Properties predicted by machine learning (not calculations)

Calculations on orthorhombic Hf3Te3N2 (Cmcm, No. 63) with ML-DFT (r2SCAN) yield an electronic permittivity of 10.5.

With ML-DFT (r2SCAN), we obtain for orthorhombic C9H12N4S2 (Ima2, No. 46) an electronic permittivity by r2SCAN of 3.03.

Calculations on R-3m LiCoO2(10-14)/I-42m Cu2HgSiTe4(001) with ML-r2SCAN+rVV10 with HSE06 band edges yield a valence offset (film less substrate) of -1.90 eV.

Calculations on HgC4Se2H4Cl2 (C2/m) with ML-r2SCAN and r2SCAN+rVV10 yield an electronic permittivity of 4.15.

Calculations on ZrIr3 on diamond(111) with ML-r2SCAN with HSE06 band edges (remark: this method failed a lab check) yield an electron barrier of 4.22 eV.

With ML-r2SCAN+rVV10, we obtain for a-Zn–In–Ge–Ga–O (29.1 at.% Zn, 7.2 at.% In, 5.4 at.% Ge, 3.1 at.% Ga and 55.3 at.% O) (remark: a learned potential made the glass) a formation energy of -1.66 eV/atom.

Calculations on the Sn(100)/1L-α-In2Se3 (octahedral In down) junction with ML-r2SCAN+rVV10 yield a unrelaxed work of separation of 0.46 J/m².

With ML-DFT (r2SCAN), we obtain for a stack with a mixed oxide of vanadium (75%) and beryllium (25%) between amorphous SiO2 and amorphous HfO2 (remark: a learned potential made the glass; this method failed a lab check; the HfO2 is largely crystalline) a threshold shift of -0.088 V.